A fitted model's guesses for materials that may not exist (not calculations)

* monolayer ZrNCl supported on Sb(0001): ML-r²SCAN+rVV10 work of separation without relaxation 0.2 J m⁻²
* monolayer GaTe on Tl(0001): ML-r²SCAN+rVV10 work of separation without relaxation 0.4 J m⁻²
* monolayer ZrS2 on HfN(100): ML-r²SCAN+rVV10 work of separation without relaxation 2.2 J m⁻²
* monolayer SnO supported on Sn(100): ML-r²SCAN+rVV10 work of separation without relaxation 0.4 J m⁻²
* monolayer α-In2Se3 (tetrahedral In down) supported on Ti3C2Cl2: ML-r²SCAN+rVV10 work of separation without relaxation 0.2 J m⁻²
* monolayer α-In2Se3 (octahedral In down) supported on VS2: ML-r²SCAN+rVV10 work of separation without relaxation 0.3 J m⁻²
* monolayer HfS2 supported on Ru(11-20): ML-r²SCAN+rVV10 work of separation without relaxation 2.8 J m⁻²
* monolayer GaTe supported on NbC(100): ML-r²SCAN+rVV10 work of separation without relaxation 0.5 J m⁻²
* monolayer phosphorene supported on In(101): ML-r²SCAN+rVV10 work of separation without relaxation 0.5 J m⁻²
* monolayer HfSe2 on Ru(10-10): ML-r²SCAN+rVV10 work of separation without relaxation 1.5 J m⁻²
* monolayer WS2 supported on VTe2: ML-r²SCAN+rVV10 work of separation without relaxation 0.3 J m⁻²
* monolayer Sb2Te3 supported on TaN(100): ML-r²SCAN+rVV10 work of separation without relaxation 1.9 J m⁻²